crystal & symmetry & system & functional & remark & result \\
\hline
CsF & Fm-3m & - & ML-r2SCAN0 & - & estimated band gap 7.56 eV \\
glassy Ge$_{0.11}$As$_{0.09}$Te$_{0.8}$ & - & - & ML-r2SCAN+D3 & a learned potential made the glass & formation energy 0.10 eV/atom \\
amorphous In77Lu18La5 oxide & - & - & ML-r2SCAN+rVV10 & a learned potential made the glass & formation energy -2.23 eV/atom \\
CdSnF$_{6}$ & R-3 & substitutional S on the F site (SF) & ML-hybrid DFT (HSE06) & further charges may be stable & transition level above valence band (+1/0) 3.22 eV \\
CsTlZn$_{2}$Cl$_{8}$ & R-3 & - & ML-r2SCAN+rVV10 & - & hole mass 6.2 m_e \\
bilayer CuSe$_{2}$I & - & - & ML-r2SCAN+rVV10 & this method failed a lab check & work of separation 0.277 J/m² \\
NaLiIn$_{2}$Se$_{2}$S$_{2}$ & C2 & temp. 300 K & ML-r2SCAN+rVV10 & - & isotopically pure lattice thermal conductivity 2.32 W/(m K) \\
IrSi on c-BN(001) & - & - & ML-DFT (r2SCAN) & - & interface energy 4.03 J/m² \\
glassy Ge$_{0.05}$Si$_{0.06}$Sb$_{0.06}$S$_{0.83}$ & - & - & an ML model of a learned potential & - & density 2.28 g/cm³ \\
BeO(11-20) [P6$_{3}$mc]/BeS(110) [F-43m] heterojunction & - & - & ML-r2SCAN+rVV10 with HSE06 band edges & - & valence offset (film less substrate) -2.48 eV \\
Zn2RhNbO6 & R3 & - & ML-DFT (r2SCAN) & - & static dielectric constant 27.2 \\
Mn$_{2}$CrCdTe$_{2}$O$_{12}$ & P3$_{1}$21 & - & ML-hybrid DFT (HSE06) & - & electronic permittivity 4.45 \\